Rough figures, taken from calculations and perturbed at random.

The approximate r2SCAN number for the three-dimensional diffusion barrier (upper limit) of As diffusing interstitially in monoclinic ZrO$_{2}$ (#14, q = -1) is 2.7 eV.
For the three-dimensional diffusion barrier (upper limit) of Ca migration by the interstitial mechanism in LaAlO3 (R-3c, rhombohedral, charge +2), approximate r2SCAN yields 1.02 eV.
For the three-dimensional diffusion barrier (upper limit) of N diffusing interstitially in β-Ga$_{2}$O$_{3}$ (#12, q = +1, unpaired electrons: 2) (remark: If the spin changes on the way, to 0 unpaired electrons, the barrier in r2SCAN could be as low as 1.16 eV, or lower if opposite spins part; If the spin changes on the way, to 0 unpaired electrons, the barrier in HSE06 could be as low as 1.17 eV, or lower if opposite spins part; In r2SCAN, in the smaller cell, this record's own spin lies at only 1.11 eV at the highest saddle of the path with 0 unpaired electrons), approximate r2SCAN yields 2.27 eV.
The approximate r2SCAN value of the three-dimensional diffusion barrier (upper limit) for B diffusing interstitially in orthorhombic YF$_{3}$ (#62, q = +3) is about 1.01 eV.
Within the approximate r2SCAN approximation, the three-dimensional diffusion barrier (upper limit) for Ca migration by the interstitial mechanism in La2O3 (P-3m1, hexagonal, charge +2) takes the value 2.1 eV.
System: S diffusing interstitially in orthorhombic YF$_{3}$ (#62, q = -2); functional: approximate r2SCAN; three-dimensional diffusion barrier (upper limit): about 1.2 eV.
For the three-dimensional diffusion barrier (upper limit) of In migration by the interstitial mechanism in ZrSiO4 (I41/amd, zircon-type, charge +3), approximate r2SCAN yields 1.7 eV.
With the approximate r2SCAN functional, the upper limit of the migration energy within the (0 1 0) plane for Ar diffusing interstitially in ordered ferroelectric HfZrO$_{4}$ (#7, q = 0) (remark: r2SCAN's barrier changed by -0.35 eV from the smaller supercell to the larger, so it may not be converged in the cell's size) works out to about 1.65 eV.
Evaluating the three-dimensional diffusion barrier (upper limit) for Ti diffusing interstitially in β-Ga$_{2}$O$_{3}$ (#12, q = +2) (remark: In r2SCAN a form with the displaced host atom further from the guest, or the host further rearranged, lies up to 0.2 eV below the lowest compact form; In r2SCAN, at the highest saddle, a mostly filled level lies 0.21 eV above the host's conduction edge, so with that method's gap the defect may not hold this charge there; The program warned of excitonic_instability at the lowest form or on the highest hop, so an electronic state may not be the lowest; At the highest saddle the closed shell isn't the lowest electronic state) with approximate r2SCAN gives about 1.8 eV.
The approximate r2SCAN value of the upper limit of the migration energy within the (1 0 0) plane for Sc migration by the vacancy mechanism in ZrO2 (P21/c, monoclinic, on Zr's site, paired with a vacancy of Zr, charge -5) (remark: The guest and the vacancy have formal charges of one sign, so they may repel, and be kept together only by the definition) is 2.69 eV.
For reference, the approximate r2SCAN three-dimensional diffusion barrier (upper limit) for La diffusing interstitially in rhombohedral LiTaO$_{3}$ (#161, q = +3) is 4.66 eV.
Approximate r2SCAN | B diffusing interstitially in ordered ferroelectric HfZrO$_{4}$ (#7, q = -1) | upper limit of the migration energy within the (0 1 0) plane | about 2.65 eV
Estimated three-dimensional diffusion barrier (upper limit) for F migration by the interstitial mechanism in HfO2 (Pca21, polar orthorhombic, charge -1) (approximate r2SCAN): about 2.18 eV.
